Read every value below as a machine-learned estimate of what the stated method would give, not as a calculation or measurement. Some random noise has been added.

For the V_As-Hf_i complex in CuAu-type In0.5Ga0.5As (an ordered alloy), ML-HSE gives the pairing energy (isolated defects minus complex) for neutral defects as about 1.4 eV.
Within ML-HSE, the binding energy (positive if they attract) (between neutral defects) for a nearest-neighbor Ptᵢ–Br_O pair in tetragonal SrTiO₃ (I4/mcm) comes to about 0.4 eV.
For the binding energy (positive if they attract) (between neutral defects) of Cl on Se's site next to interstitial N in zinc-blende ZnSe (F-43m), ML-HSE yields 2.4 eV.
Question: For the Cl(O)-Agᵢ associate in θ-Al₂O₃ (C2/m), what is the E_b for neutral pair from neutral constituents (positive = bound) in ML-HSE? Answer: about -0.5 eV.
ML-HSE pair dissociation energy (energy needed to split the neutral pair into isolated neutral defects) for a vacant S site directly beside an extra zinc atom on the monolayer in 1L-MoS₂: 2.6 eV.
Within ML-HSE, the binding energy (positive if they attract) (between neutral defects) for the Al_i–Co_i complex in zinc-blende aluminum arsenide comes to 1.31 eV.
System: the Zr_Zn-Au_i associate in Se1 Zn1; functional: ML-HSE; pair binding energy (neutral defects, positive if bound): 1.7 eV.
